# Estimates from a network trained on simulations (not simulated directly)

Ag1 Co1 F6 Pd1 in No. 1 / ML-DFT-r2SCAN / largest clamped film e31f 0.47 C/m²
Al1 Tb3 W1 in No. 221 / ML-DFT-r2SCAN / permittivity at 633 nm (ε2) 20.4
Cr1 O3 in No. 33, oxygen self-interstitial (O_{i}) / ML-DFT-HSE06 (remark: further charges may be stable) / transition level below conduction band (+1/0) 1.69 eV
In1 Sc1 Sn1 in No. 141 / ML-DFT-r2SCAN / hydrostatic bulk modulus 68 GPa
NaZnAlF6 in P-31c / ML-DFT-r2SCAN / predicted least direct gap 6.59 eV
Ag1 Ca1 Co1 F6 in No. 12 / ML-r²SCAN+U shifted to the HSE06 gap / birefringence at long wavelengths 0.138
Al3 Co1 Si2 Ti3 in No. 189 / ML-DFT-r2SCAN / interband ε2 (1.5 eV) 26.1
YPdAl in Pnma / ML-DFT-r2SCAN / predicted band gap with spin-orbit coupling 0.00 eV
BaIn2PtO5 in I4/mmm / ML-DFT-HSE06 / birefringence 0.063
B2 Cs2 S3 Se1 in No. 113 / ML-DFT-r2SCAN / highest longitudinal phonon frequency at gamma 805 cm-1
Br6 Li1 Na1 U1 in No. 58 / ML-r²SCAN+rVV10 / electron mass (along c) 21.3 m_e
Hf2As in Cmcm / ML-r²SCAN+rVV10 / daylight through a 10 nm film 23.6 %